Calculated results with some random noise added

{"formula": "CuAu-I ordered InGaAs2", "sg": "P-4m2", "case": "Te on As's site next to Te on As's site, an ordered alloy", "xc": "approximate hybrid DFT (HSE06)", "complex binding energy (Fermi level at the valence band maximum, energy cost of separating the pair) [eV]": 0.02}
{"formula": "ordered Hf0.5Zr0.5O2", "sg": "Pc, monoclinic", "case": "defect pair of the O vacancy and Mg at the Hf position, ordered arrangement of the alloy atoms", "xc": "approximate hybrid DFT (HSE06)", "complex binding energy (Mg_{Hf}²⁻ + V_{O}⁰ ⇌ (Mg_{Hf}–V_{O})²⁻, energy cost of separating the pair) [eV]": 0.15}
{"formula": "Ta", "sg": "Im-3m", "case": "Mo migration by the vacancy mechanism, bcc, on Ta's site, paired with a vacancy of Ta", "xc": "approximate DFT (r2SCAN)", "migration energy (E_m) for three-dimensional transport [eV]": 1.06}
{"formula": "4H-SiC", "case": "defect pair of P at the C position and Be at the Si position", "xc": "approximate hybrid DFT (HSE06)", "ε(0/-) − E_v [eV]": 0.77}
{"formula": "β-Ga2O3", "sg": "C2/m, monoclinic", "case": "Sb hopping between interstitial positions, q=+5", "xc": "approximate DFT (r2SCAN)", "remark": "r2SCAN's barrier changed by +0.42 eV from the smaller supercell to the larger, so it may not be converged in the cell's size; In r2SCAN a form with the displaced host atom further from the guest, or the host further rearranged, lies up to 0.7 eV below the lowest compact form; The r2SCAN search in 90 sites also met a path whose top is at only about 1.3 eV", "barrier to migration in the [0 0 1] direction [eV]": 1.61}
{"formula": "diamond cubic Si", "sg": "Fd-3m", "case": "Pt on Si's site next to Sn on Si's site", "xc": "approximate hybrid DFT (HSE06)", "complex binding energy (Pt_{Si}⁻ + Sn_{Si}⁰ ⇌ (Pt_{Si}–Sn_{Si})⁻, energy cost of separating the pair) [eV]": 0.01}
{"formula": "α-Al2O3", "sg": "R-3c, rhombohedral", "case": "defect pair of Ti at the Al position and Si at the Al position", "xc": "approximate hybrid DFT (HSE06)", "complex binding energy (Si_{Al}⁺ + Ti_{Al}⁰ ⇌ (Si_{Al}–Ti_{Al})⁺, energy cost of separating the pair) [eV]": 0.21}
{"formula": "InP", "case": "vanadium hopping between interstitial positions, q=+3, unpaired electrons: 2", "xc": "approximate DFT (r2SCAN)", "remark": "The program warned of excitonic_instability at the lowest form or on the highest hop, so an electronic state may not be the lowest", "migration energy (E_m) for three-dimensional transport [eV]": 1.46}
{"formula": "cubic diamond (C)", "case": "defect pair of a substitutional N atom and a substitutional Al atom", "xc": "approximate hybrid DFT (HSE06)", "complex binding energy (Al_{C}⁻ + N_{C}⁻ ⇌ (Al_{C}–N_{C})²⁻, energy cost of separating the pair) [eV]": 1.11}
{"formula": "monoclinic ZrO2", "sg": "P21/c", "case": "Ga on Zr's site next to Sr on Zr's site", "xc": "approximate hybrid DFT (HSE06)", "remark": "the host may rearrange around Ga_Zr–Sr_Zr(-1); the host may rearrange around Sr_Zr(0)", "complex binding energy (Ga_{Zr}⁻ + Sr_{Zr}⁰ ⇌ (Ga_{Zr}–Sr_{Zr})⁻, energy cost of separating the pair) [eV]": 1.13}
{"formula": "rutile TiO2", "case": "defect pair of the O vacancy and Al at the Ti position", "xc": "approximate hybrid DFT (HSE06)", "remark": "sensitive to the host's soft mode", "complex binding energy (neutral defects, energy cost of separating the pair) [eV]": 2.77}
{"formula": "Ge", "case": "W hopping between interstitial positions, q=+1, unpaired electrons: 1", "xc": "approximate DFT (r2SCAN)", "remark": "The search reached its limit of time before it had tried every likely hop, so a lower path is likelier than usual; If the spin changes on the way, to 3 unpaired electrons, the barrier in r2SCAN in the smaller cell could be as low as 0.66 eV", "migration energy (E_m) for three-dimensional transport [eV]": 0.68}
{"formula": "GaAs", "case": "defect pair of the As vacancy and Te at the As position", "xc": "approximate hybrid DFT (HSE06)", "remark": "the host may rearrange around Te_As–v_As(0); Te_As–v_As can rearrange into a lower defect; v_As can rearrange into a lower defect", "complex binding energy (neutral defects, energy cost of separating the pair) [eV]": 0.76}
{"formula": "ferroelectric orthorhombic HfO2", "case": "defect pair of Mg at the Hf position and F at the O position", "xc": "approximate hybrid DFT (HSE06)", "complex binding energy (F_{O}⁻ + Mg_{Hf}²⁻ ⇌ (F_{O}–Mg_{Hf})³⁻, energy cost of separating the pair) [eV]": 0.47}
{"formula": "beta-Si3N4", "sg": "P6_3/m, hexagonal", "case": "defect pair of Ge at the Si position and C at the N position", "xc": "approximate hybrid DFT (HSE06)", "complex binding energy (neutral defects, energy cost of separating the pair) [eV]": 0.4}
{"formula": "rutile GeO2", "case": "defect pair of N at the O position and Ga at the Ge position", "xc": "approximate hybrid DFT (HSE06)", "complex binding energy (neutral defects, energy cost of separating the pair) [eV]": -0.31}
{"formula": "AlN", "case": "Ga hopping between interstitial positions, q=+1", "xc": "approximate DFT (r2SCAN)", "E_m in the (0 0 1) plane [eV]": 0.05}
{"formula": "Au", "sg": "Fm-3m", "case": "Si migration by the vacancy mechanism, fcc, on Au's site, paired with a vacancy of Au", "xc": "approximate DFT (r2SCAN)", "migration energy (E_m) for three-dimensional transport [eV]": 0.3}
{"formula": "ZnSe", "case": "In hopping between interstitial positions, q=+1", "xc": "approximate hybrid DFT (HSE06)", "migration energy (E_m) for three-dimensional transport [eV]": 0.5}
{"formula": "La2O3", "sg": "P-3m1", "case": "Sb migration by the interstitial mechanism, hexagonal, charge +5", "xc": "approximate DFT (r2SCAN)", "E_m in the (0 0 1) plane [eV]": 2.21}
{"formula": "ZnO", "case": "Sn hopping between interstitial positions, q=+2", "xc": "approximate DFT (r2SCAN)", "E_m in the (0 0 1) plane [eV]": 0.6}
{"formula": "alpha-quartz SiO2", "sg": "P3221", "case": "C on O's site next to P on Si's site", "xc": "approximate hybrid DFT (HSE06)", "remark": "the host may rearrange around C_O–P_Si(+3); C_O–P_Si(+3) may not be converged", "complex binding energy (C_{O}²⁺ + P_{Si}⁺ ⇌ (C_{O}–P_{Si})³⁺, energy cost of separating the pair) [eV]": -1.51}
{"formula": "wurtzite GaN", "sg": "P63mc", "case": "Mg on Ga's site next to Mn on Ga's site", "xc": "approximate hybrid DFT (HSE06)", "ε(+/0) − E_v [eV]": 0.74}
{"formula": "fluorite CaF2", "case": "defect pair of the Ca vacancy and O at the F position", "xc": "approximate hybrid DFT (HSE06)", "remark": "O_F–v_Ca(-3) may not be converged; O_F–v_Ca can rearrange into a lower defect", "complex binding energy (O_{F}⁻ + V_{Ca}²⁻ ⇌ (O_{F}–V_{Ca})³⁻, energy cost of separating the pair) [eV]": -1.9}